Surrogate-model predictions

Formula & Symmetry & System & Method & Result \\
\hline
bulk 2H-MoS2 & - & Cl on S's site next to Zn on Mo's site & ML-estimated HSE06 & reaction energy gain for Cl_S(0) + Zn_Mo(-2) → Cl_S–Zn_Mo(-2) 1.55 eV \\
polar orthorhombic HfO2 & - & C_i-Mn_i pair & estimated HSE06 & binding energy of the complex formed via C_i(+4) + Mn_i(+2) → C_i–Mn_i(+6) -1.12 eV \\
tetragonal SrTiO3 & - & Zn_Ti substitutional defect and the Co interstitial on neighbouring sites & ML-predicted HSE06 & energy gain upon Zn_Ti(-2) + Co_i(0) → Zn_Ti–Co_i(-2) 0.34 eV \\
α-Al2O3 & - & Zr_Al-C_i pair & surrogate HSE06 & E_B (neutral) 2.73 eV \\
wurtzite GaN & P63mc & complex of Na at an interstitial site and C occupying one N site at nearest-neighbour separation & surrogate HSE06 & binding energy when E_F lies at mid-gap 0.65 eV \\
InGaZnO4 & P2/m & nearest-neighbour configuration of the Y-on-Zn substitution and Sn on the Ga sublattice, an ordered alloy & estimated HSE06 & binding energy of the pair in charge state +2 -0.29 eV \\
β-Ga2O3 & - & P occupying one Ga site adjacent to interstitial F & ML-predicted HSE06 & energy released by the reaction P_Ga(0) + F_i(-1) → P_Ga–F_i(-1) 0.51 eV \\
hexagonal GeO2 & - & first-neighbour pair formed by a vacancy on the O sublattice and the Zr_Ge substitutional defect & ML-estimated HSE06 & binding energy in the neutral charge state -0.45 eV \\